Rough figures, taken from calculations and perturbed at random.

For the rhombohedral MgAl2Se4(0001)/wurtzite-stannite Cu2HgSiSe4(010) heterointerface, approximate r²SCAN+rVV10 with HSE06 band edges gives the valence offset (film less substrate) as about -0.48 eV.
Question: For Se in place of Ge or Si at the interface of Ge on Si0.25Ge0.75(001) (1.59×10¹⁴ per cm²) (remark: the alloy is an ordered stand-in), what is the segregation energy (from the interior of Ge) in approximate DFT-r2SCAN? Answer: about -0.2 eV.
For reference, the approximate DFT-r2SCAN free energy of segregation to grain boundaries for F-doped Ni at 700 K is about -1.2 eV.
Checked the approximate DFT-HSE06 binding energy (positive if they attract) (between neutral defects) for the Ga vacancy paired with Be at the Ga position in CuAu-I ordered GaInAs2 (P-4m2, an ordered alloy) (remark: Be_Ga–v_Ga(0) can rearrange into a lower defect; the host may rearrange around Be_Ga–v_Ga(0); Be_Ga–v_Ga can rearrange into a lower defect; v_Ga can rearrange into a lower defect) and got 0.63 eV.
Density functional theory with approximate DFT-r2SCAN puts the upper bound on the migration barrier (in all three dimensions) for V_Ti-mediated Sr_Ti diffusion in TiO2 (I4_1/amd, anatase, q = -6) (remark: The guest and the vacancy have formal charges of one sign, so they may repel, and be kept together only by the definition) at about 1.78 eV.
The approximate DFT-HSE06 prediction for the transition level above valence band (0/-2) of an interstitial H atom paired with the Ge vacancy in tetragonal GeO2 (remark: the host may rearrange around v_Ge–H_i(0); v_Ge–H_i can rearrange into a lower defect) is 1.91 eV.
The short answer is that the approximate DFT-r2SCAN binding energy (positive if they attract) (C_Si(0) + Na_i(-1) → C_Si–Na_i(-1)) for an interstitial Na atom paired with C at the Si position in quartz (SiO2) (P3_221) (remark: the host may rearrange around C_Si–Na_i(-1); C_Si–Na_i can rearrange into a lower defect; the host may rearrange around Na_i(-1)) is about 2.32 eV.
Density functional theory with approximate HSE06 + SOC puts the shift of the electron barrier for the Al-doped a-Ti0.50Si0.50/Si contact (sample 3, dopant on Si site 1 in the film, coordination 4 Ti + 3 Si) at -0.13 eV.
Approximate DFT-r2SCAN segregation energy (from the interior of In0.5Al0.5As) for Be in place of Al or In at the interface of In0.5Al0.5As on InP(001) (0.72×10¹⁴ per cm²): 0.0 eV.
This section concerns the P vacancy paired with Zn at the Ga position in GaP, whose transition level above valence band (-1/-2) in approximate DFT-HSE06 is 1.66 eV.
In the approximate DFT-r2SCAN description of Sn at a substitutional site paired with Sb at a substitutional site in Ge, the lowest energy found relative to the nearest pair (charge +1, 4.71 Å apart) is -0.14 eV.
With the approximate r²SCAN (Ansatz, on a learned potential's structure, coarse mesh) functional, the segregation energy per defect for a Σ13(510) Mo grain boundary with C substituted at the tight site works out to about -1.1 eV.
The table lists the approximate r²SCAN (VASP, unrelaxed) shift of the electron barrier for As for Si in the film (site 8, with 9 Ti as neighbours) at a contact of amorphous Ti0.62(Si,Ge)0.38 on Si0.5Ge0.5, sample 2 as 0.0 eV.
